Machine-learning estimates, not calculations

{"compound": "P213 RhSi(100) on P42/mnm CoF2(100)", "method": "ML-estimated r²SCAN+rVV10", "remark": "this method failed a lab check: work of separation", "work of separation [J/m²]": 0.6}
{"compound": "IrO2(110)/Ti3AlC(100)", "method": "ML-estimated r²SCAN+rVV10", "work of separation [J/m²]": 4.79}
{"compound": "P4/nmm BaHCl(001) on F-43m NbRuSb(100)", "method": "ML-estimated r²SCAN+rVV10", "work of separation [J/m²]": 0.84}
{"compound": "MnGa(001)/TiGe2(111)", "method": "ML-estimated r²SCAN+rVV10", "work of separation [J/m²]": 2.93}